Within ML-r2SCAN, a W3Cr electrode on amorphous HfSiO4 (remark: a learned potential made the glass; this method failed a lab check) is found to have an effective gate work function φ_m,eff of 4.22 eV.

Within ML-r2SCAN, a crystalline ZrYN2 electrode on amorphous Al2O3, with 4.5 O/nm² at the interface (remark: a learned potential made the glass; this method failed a lab check) is found to have an effective gate work function φ_m,eff of 4.41 eV.

Within ML-r2SCAN, a Zr3Fe electrode on amorphous SiO2 (remark: a learned potential made the glass; this method failed a lab check) is found to have an effective gate work function φ_m,eff of 3.58 eV.

Within ML-r2SCAN, an AgPt electrode on amorphous HfO2 (remark: a learned potential made the glass; this method failed a lab check) is found to have an effective gate work function φ_m,eff of 4.41 eV.

Within ML-r2SCAN, a largely disordered Sc3W electrode on amorphous Al2O3 (remark: a learned potential made the glass; this method failed a lab check) is found to have an effective gate work function φ_m,eff of 3.37 eV.

a BiPb electrode on amorphous ZrO2 was studied in ML-r2SCAN (remark: a learned potential made the glass; this method failed a lab check), where its effective gate work function φ_m,eff equals 4.23 eV.

Within ML-r2SCAN, a Pt3Ta electrode on amorphous Al2O3 (remark: a learned potential made the glass; this method failed a lab check) is found to have an effective gate work function φ_m,eff of 4.83 eV.

Within ML-r2SCAN, an Os3Ti electrode on amorphous SiO2 (remark: a learned potential made the glass; this method failed a lab check) is found to have an effective gate work function φ_m,eff of 4.24 eV.

Within ML-r2SCAN, a Ba3Ir electrode on amorphous HfO2, with 2 O/nm² at the interface (remark: a learned potential made the glass; this method failed a lab check) is found to have an effective gate work function φ_m,eff of 3.27 eV.

Within ML-r2SCAN, Co3Ga on amorphous SiO2 (remark: a learned potential made the glass; this method failed a lab check) is found to have an effective gate work function φ_m,eff of 4.27 eV.

a Co3Au electrode on amorphous HfO2 was studied in ML-r2SCAN (remark: a learned potential made the glass; this method failed a lab check), where its effective gate work function φ_m,eff equals 4.46 eV.

crystalline Ta3Al on amorphous ZrO2 was studied in ML-r2SCAN (remark: a learned potential made the glass; this method failed a lab check), where its effective gate work function φ_m,eff equals 3.70 eV.

a Pd3Al electrode on amorphous ZrO2 was studied in ML-r2SCAN (remark: a learned potential made the glass; this method failed a lab check), where its effective gate work function φ_m,eff equals 4.43 eV.

Within ML-r2SCAN, a Fe3Hf electrode on amorphous ZrO2 (remark: a learned potential made the glass; this method failed a lab check) is found to have an effective gate work function φ_m,eff of 3.91 eV.

crystalline HfTiC2 on amorphous ZrO2 with 7 O/nm² between them was studied in ML-r2SCAN (remark: a learned potential made the glass; this method failed a lab check), where its effective gate work function φ_m,eff equals 3.64 eV.

Within ML-r2SCAN, a crystalline MoTiC2 electrode on amorphous ZrO2 (remark: a learned potential made the glass; this method failed a lab check) is found to have an effective gate work function φ_m,eff of 4.19 eV.

Within ML-r2SCAN, a Sn3Al electrode on amorphous HfSiO4 (remark: a learned potential made the glass; this method failed a lab check) is found to have an effective gate work function φ_m,eff of 4.24 eV.

Within ML-r2SCAN, Ga3Al on amorphous HfSiO4 (remark: a learned potential made the glass; this method failed a lab check) is found to have an effective gate work function φ_m,eff of 4.11 eV.

crystalline Sc on amorphous ZrO2 was studied in ML-r2SCAN (remark: a learned potential made the glass; this method failed a lab check), where its effective gate work function φ_m,eff equals 3.49 eV.

Within ML-r2SCAN, a crystalline Ti3HfN4 electrode on amorphous ZrO2, with 2 O/nm² at the interface (remark: a learned potential made the glass; this method failed a lab check) is found to have an effective gate work function φ_m,eff of 3.95 eV.

Within ML-r2SCAN, a crystalline HfW electrode on amorphous HfSiO4, with 2 O/nm² at the interface (remark: a learned potential made the glass; this method failed a lab check) is found to have an effective gate work function φ_m,eff of 4.10 eV.

Within ML-r2SCAN, crystalline AlMo on amorphous ZrO2 with 2 O/nm² between them (remark: a learned potential made the glass; this method failed a lab check) is found to have an effective gate work function φ_m,eff of 3.84 eV.

a Ca3Mn electrode on amorphous Al2O3 was studied in ML-r2SCAN (remark: a learned potential made the glass; this method failed a lab check), where its effective gate work function φ_m,eff equals 3.29 eV.

Ti3Be on amorphous HfO2 was studied in ML-r2SCAN (remark: a learned potential made the glass; this method failed a lab check), where its effective gate work function φ_m,eff equals 3.58 eV.